Machine-learning estimates, not calculations

{"compound": "I4/mmm MoSi2(101) on Fm-3m SrCl2(111)", "method": "ML-r2SCAN+rVV10", "remark": "this method failed a lab check: work of separation", "work of interfacial separation [J/m²]": 0.3}
{"compound": "film of YSi2(10-11) [P6/mmm] on Cr3C2(100) [Pnma]", "method": "ML-r2SCAN+rVV10", "work of interfacial separation [J/m²]": 3.3}
{"compound": "film of NiGe(011) [Pnma] on BeO(10-10) [P63mc]", "method": "ML-r2SCAN+rVV10", "remark": "this method failed a lab check: work of separation", "work of interfacial separation [J/m²]": 0.6}
{"compound": "film of SiO2(10-10) [P3221] on GaF3(01-12) [R-3c]", "method": "ML-r2SCAN+rVV10", "work of interfacial separation [J/m²]": 3.1}
{"compound": "film of Ti3AlC2(0001) [P63/mmc] on AlAs(111)A [F-43m]", "method": "ML-r2SCAN+rVV10", "remark": "this method failed a lab check: work of separation", "work of interfacial separation [J/m²]": 3.1}
{"compound": "film of Nb(111) [Im-3m] on TiIr3(110) [Pm-3m]", "method": "ML-r2SCAN+rVV10", "work of interfacial separation [J/m²]": 6.3}
{"compound": "I4/mcm Mo5Si3(110) on Pm-3m SmRh(110)", "method": "ML-r2SCAN+rVV10", "work of interfacial separation [J/m²]": 3.4}
{"compound": "I41/amd Mo2N(001) on I4/mmm SrGa4(103)", "method": "ML-r2SCAN+rVV10", "work of interfacial separation [J/m²]": 2.4}
{"compound": "film of MnPt(001) [P4/mmm] on InP(110) [F-43m]", "method": "ML-r2SCAN+rVV10", "remark": "this method failed a lab check: work of separation", "work of interfacial separation [J/m²]": 2.3}
{"compound": "film of YSi2(10-11) [P6/mmm] on Pt3Te4(0001) [R-3m]", "method": "ML-r2SCAN+rVV10", "work of interfacial separation [J/m²]": 0.7}
{"compound": "Pnma SrNbO3(010) on P42/nmc HfO2(001)", "method": "ML-r2SCAN+rVV10", "remark": "this method failed a lab check: work of separation", "work of interfacial separation [J/m²]": 1.5}
{"compound": "P213 RhSi(100) on Fd-3m Si(111)", "method": "ML-r2SCAN+rVV10", "remark": "this method failed a lab check: work of separation", "work of interfacial separation [J/m²]": 2.6}
{"compound": "film of Ag2O3(010) [Fdd2] on SrNb2O6(101) [P21/c]", "method": "ML-r2SCAN+rVV10", "work of interfacial separation [J/m²]": 1.7}
{"compound": "film of Fe2B(101) [I4/mcm] on PbS(100) [Fm-3m]", "method": "ML-r2SCAN+rVV10", "remark": "this method failed a lab check: work of separation", "work of interfacial separation [J/m²]": 1.4}
{"compound": "film of PtSe2(0001) [P-3m1] on HfGe2(010) [Cmcm]", "method": "ML-r2SCAN+rVV10", "work of interfacial separation [J/m²]": 1.2}
{"compound": "film of LaSn3(100) [Pm-3m] on CuS(0001) [P63/mmc]", "method": "ML-r2SCAN+rVV10", "work of interfacial separation [J/m²]": 2.1}
{"compound": "Fd-3m LaRu2(100) on Pnnm FeP2(101)", "method": "ML-r2SCAN+rVV10", "remark": "this method failed a lab check: work of separation", "work of interfacial separation [J/m²]": 3.8}
{"compound": "Fm-3m LaMg3(111) on P-3m1 SrMg2Sb2(0001)", "method": "ML-r2SCAN+rVV10", "remark": "this method failed a lab check: work of separation", "work of interfacial separation [J/m²]": 1.2}
{"compound": "Nb(110) on In2O3(110) (bixbyite structure)", "method": "ML-r2SCAN+rVV10", "remark": "this method failed a lab check: a work of adhesion's change between two substrates", "work of separation (WoS) [J/m²]": 3.3}
{"compound": "CuZn(110) on SiO2(111) (α-cristobalite structure)", "method": "ML-r2SCAN+rVV10", "remark": "this method failed a lab check: a work of adhesion's change between two substrates", "work of separation (WoS) [J/m²]": 0.6}
{"compound": "Ir(111) on RhSi(001) (FeSi type)", "method": "ML-r2SCAN+rVV10", "remark": "this method has passed no lab check, and failed one on pairs that react", "work of separation (WoS) [J/m²]": 3.7}
{"compound": "Sc(0001) on Ni2B(112) (CuAl2 structure)", "method": "ML-r2SCAN+rVV10", "remark": "this method has passed no lab check, and failed one on pairs that react", "work of separation (WoS) [J/m²]": 4.3}
{"compound": "film of Zr5Si3(10-11) [P63/mcm] on CuAu3(110) [Pm-3m]", "method": "ML-r2SCAN+rVV10", "work of interfacial separation [J/m²]": 3.6}
{"compound": "film of TiRu(100) [Pm-3m] on AlGaN2(110) [Pmc21] [wurtzite (10-10)]", "method": "ML-r2SCAN+rVV10", "remark": "this method failed a lab check: work of separation", "work of interfacial separation [J/m²]": 2.9}
{"compound": "P6/mmm YCo5(10-10) on P42/mnm MoO2(100)", "method": "ML-r2SCAN+rVV10", "work of interfacial separation [J/m²]": 2.4}
{"compound": "film of Sb(0001) [R-3m] on TaIrTe4(001) [Pmn21]", "method": "ML-r2SCAN+rVV10", "work of interfacial separation [J/m²]": 0.3}
{"compound": "film of Al(111) [Fm-3m] on HfO2(010) [Pbca]", "method": "ML-r2SCAN+rVV10", "remark": "this method failed a lab check: work of separation", "work of interfacial separation [J/m²]": 1.4}
{"compound": "film of Pt2Si3(0001) [P63/mmc] on CrCl3(0001) [R-3]", "method": "ML-r2SCAN+rVV10", "remark": "this method failed a lab check: work of separation", "work of interfacial separation [J/m²]": 0.3}
{"compound": "I4/m Hf5Te4(110) on P-3m1 SrMg2As2(0001)", "method": "ML-r2SCAN+rVV10", "remark": "this method failed a lab check: work of separation", "work of interfacial separation [J/m²]": 0.6}
{"compound": "Re(0001) on Sr-terminated SrMoO3(001) (cubic perovskite type)", "method": "ML-r2SCAN+rVV10", "remark": "this method has passed no lab check, and failed one on pairs that react", "work of separation (WoS) [J/m²]": 1.3}
{"compound": "film of IrGe4(0001) [P3121] on Mo2C(101) [Pbcn]", "method": "ML-r2SCAN+rVV10", "work of interfacial separation [J/m²]": 3.6}
{"compound": "P63/mmc Pt2Si3(0001) on P2/c LuTaO4(010)", "method": "ML-r2SCAN+rVV10", "remark": "this method failed a lab check: work of separation", "work of interfacial separation [J/m²]": 1}